These calculated values have been blurred a little, so none is exact

A Ca–F defect pair (Ca(Zr)–F(i)) in monoclinic zirconium dioxide was studied in approximate HSE06 (remark: Ca_Zr–F_i(-1) can rearrange into a lower defect; the host may rearrange around Ca_Zr–F_i(-1); Ca_Zr–F_i can rearrange into a lower defect; the host may rearrange around Ca_Zr(0); F_i can rearrange into a lower defect), where its pair binding energy for Ca(Zr)⁰ + F(i)⁻¹ → (Ca(Zr)-F(i))⁻¹ (energy cost of separating the pair) equals 2.22 eV.
In on Ga's site next to interstitial Li in wurtzite GaN [P63mc] was studied in approximate HSE06, where its pair binding energy for neutral pair from neutral constituents (energy cost of separating the pair) equals -0.05 eV.
Be on Al's site next to Si on Al's site in wurtzite AlN [P63mc] was studied in approximate HSE06, where its ε(+1/0) − Ev equals -0.4 eV.
Within approximate r2SCAN, Au migration by the interstitial mechanism in SnO [P4/nmm] (tetragonal, charge +1) is found to have a migration barrier within the (0 0 1) plane of 0.45 eV.